Ni2AlSi (space group P4/mmm), neutral Si vacancy, Si-rich by ML-r2SCAN => defect formation energy -0.07 eV